These calculated values have been blurred a little, so none is exact.

According to approximate hybrid DFT (HSE06), the E_bind (energy released on pairing) for neutral defects for Ge on Si's site next to Sn on Si's site in α-quartz SiO2 (P3221) equals about -0.11 eV.
Estimated minimum energy found with respect to the nearest pair for charge -2 and defect–defect distance 4.7 Å for a Mg–C defect pair (Mg_{Ga}–C_{As}) in cubic gallium arsenide (approximate DFT (r2SCAN)): 0.32 eV.
Approximate PBE0 puts the E_bind (energy released on pairing) for N_{O}⁵⁺ + Ti_{Zr}⁰ -> (N_{O}-Ti_{Zr})⁵⁺ for a Ti–N defect pair (Ti_{Zr}–N_{O}) in m-zirconia (remark: N_O–Ti_Zr(+5) may not be converged) at 1.07 eV.
If you need the work of interfacial separation for Pmc21 ScAlN2(010) [wurtzite (10-10)] on F-43m InP(110), approximate r²SCAN+rVV10 gives 1.00 J/m².
For Ruᵢ migration in diamond-cubic germanium (q = 0, unpaired electrons: 2), the 3D migration barrier at the approximate DFT (r2SCAN) level of theory is 0.99 eV.
The entry for a Sn–Al defect pair (Sn_{Ge}–Al_{Ge}) in diamond-cubic germanium (Fd-3m) records the approximate hybrid DFT (HSE06) E_bind (energy released on pairing) for neutral defects as -0.1 eV.
The approximate HSE06+SOC number for the valence band offset (In₀.₉₃₇₅Ga₀.₀₆₂₅As relative to In₀.₃₁₂₅Al₀.₂₅Ga₀.₄₃₇₅As₀.₃₁₂₅Sb₀.₆₈₇₅) of In0.9375Ga0.0625As/In0.3125Al0.25Ga0.4375As0.3125Sb0.6875 on In0.9375Al0.0625As(001) is about -0.48 eV.
Using approximate DFT (r2SCAN), we find that the 3D migration barrier for Liᵢ migration in zinc-blende ZnS (q = +1) is about 0.8 eV.
